Machine-learning estimates, not calculations

Compound  Method  Remark  Work per unit area to separate the interface into two free surfaces [J m⁻²]
SrNb$_{4}$O$_{6}$(001)/BaZnO$_{2}$(10-12) junction  surrogate r2SCAN+rVV10  this method failed a lab check: work of separation  1.5
V$_{3}$Si(110)/Mo(100) junction  surrogate r2SCAN+rVV10  -  6.17
CoAl(110)/CsCl(100) junction  surrogate r2SCAN+rVV10  this method failed a lab check: work of separation  0.45
W$_{2}$C(010)/CaMoO$_{4}$(101) junction  surrogate r2SCAN+rVV10  this method failed a lab check: work of separation  1.47
Sr(0001)/Ti$_{6}$O(0001) junction  surrogate r2SCAN+rVV10  -  1.83
Fd-3m LiZn(110) on I-42d AgInSe2(110)  surrogate r2SCAN+rVV10  this method failed a lab check: work of separation  1.54
P-6m2 ZrTe(10-10) on I4/m Ti5Te4(100)  surrogate r2SCAN+rVV10  -  0.38
BaPd(010)/ZrSiO$_{4}$(110) junction  surrogate r2SCAN+rVV10  this method failed a lab check: work of separation  0.71
NbPd$_{3}$(001)/As$_{2}$Te$_{3}$(100) junction  surrogate r2SCAN+rVV10  this method failed a lab check: work of separation  2.95
PrMg$_{2}$(110)/InGaSb$_{2}$(112) [zincblende (110)] junction  surrogate r2SCAN+rVV10  this method failed a lab check: work of separation  1.96
Ti$_{5}$Si$_{4}$(001)/Sr$_{2}$Nb$_{5}$O$_{9}$(001) junction  surrogate r2SCAN+rVV10  -  1.97
tetragonal MoO$_{2}$(001)/ScB$_{2}$(10-11) junction  surrogate r2SCAN+rVV10  -  2.6